# Surrogate-model predictions for possibly hypothetical materials (not calculations)

With ML-HSE06, we obtain for LaC2IO6 (space group C2/c) an estimated SOC-corrected minimum direct gap of 4.33 eV.
With ML-r²SCAN, we obtain for K2 Se4 Zn3 (space group Ibam) an estimated SOC-corrected minimum direct gap of 2.48 eV.
With ML-GW (G0W0 from r2SCAN), we obtain for Al2 Se5 (space group C2/m) an estimated SOC-corrected minimum direct gap of 2.53 eV.
Calculations on C8H19N2O2PS2 (space group P-1) with ML-HSE06 yield an estimated SOC-corrected minimum direct gap of 4.86 eV.
Calculations on I3 Sb1 Tl1 (space group C2/m) with ML-HSE06 yield an estimated SOC-corrected minimum direct gap of 1.58 eV.
With ML-r²SCAN, we obtain for Au4 Fr1 K5 Sn4 (space group P-1) an estimated SOC-corrected minimum direct gap of 0.78 eV.
Calculations on Tl2Se3 (space group Cmc21) with ML-r2SCAN+rVV10 yield an estimated SOC-corrected minimum direct gap of 0.62 eV.
With ML-HSE06, we obtain for ordered SrTe0.8Se0.2 (space group Immm) an estimated SOC-corrected minimum direct gap of 2.49 eV.
With ML-HSE06, we obtain for Fr6 O1 Po2 (space group P-3m1) an estimated SOC-corrected minimum direct gap of 1.15 eV.
Calculations on F8 Pb12 S7 Se1 (space group Pm) with ML-HSE06 yield an estimated SOC-corrected minimum direct gap of 1.81 eV.
Calculations on Li2 Ni1 O8 Se2 (space group P-1) with ML-r²SCAN yield an estimated SOC-corrected minimum direct gap of 3.19 eV.
With ML-GW (G0W0 from r2SCAN), we obtain for ZnGaAsS (space group R3m) an estimated SOC-corrected minimum direct gap of 2.01 eV.